Machine-learning estimates, not calculations

ML-estimated r2SCAN+rVV10 gives Cu3Sn(100) [Pmmn]/GeO2(10-10) [P3121] (remark: this method failed a lab check: work of separation) a work of separation of 2.24 J/m².
ML-estimated r2SCAN+rVV10 gives Fm-3m Ir(110) on Fm-3m CsF(100) (remark: this method failed a lab check: work of separation) a work of separation of 0.7 J/m².
ML-estimated r2SCAN+rVV10 predicts that I4/mmm La2BiO2(101) on P-3m1 Ti2O(01-11) has a work of separation of 1.79 J/m².
ML-estimated r2SCAN+rVV10 gives Ti3SiC2(10-12) [P63/mmc]/Co2Al9(001) [P21/c] a work of separation of 3.2 J/m².
ML-estimated r2SCAN+rVV10 gives Cu2GeTe3(010) [Imm2]/SrAs(10-10) [P-62m] (remark: this method failed a lab check: work of separation) a work of separation of 0.89 J/m².
ML-estimated r2SCAN+rVV10 predicts that F-43m InAs(110) on C2/m MnPS3(001) has a work of separation of 0.23 J/m².
ML-estimated r2SCAN+rVV10 predicts that Ti3SiC2(0001) [P63/mmc]/MgB4(001) [Pnma] (remark: this method failed a lab check: work of separation) has a work of separation of 4.75 J/m².
ML-estimated r2SCAN+rVV10 predicts that Pb(111)/In2O3(01−12) (corundum structure) (remark: this method failed a lab check: a work of adhesion's change between two substrates) has a work of separation of 0.93 J/m².
ML-estimated r2SCAN+rVV10 gives LiTl(100) [Pm-3m]/AlInN2(010) [Pmc21] [wurtzite (10-10)] (remark: this method failed a lab check: work of separation) a work of separation of 1.93 J/m².
ML-estimated r2SCAN+rVV10 gives I4/mmm Sr4P2O(101) on P3121 B2O3(01-11) a work of separation of 1.11 J/m².
ML-estimated r2SCAN+rVV10 gives W2C(101) [Pbcn]/YPO4(100) [I41/amd] (remark: this method failed a lab check: work of separation) a work of separation of 1.53 J/m².
ML-estimated r2SCAN+rVV10 gives Mo2GaC(10-12) [P63/mmc]/Ti2N(110) [P42/mnm] a work of separation of 4.86 J/m².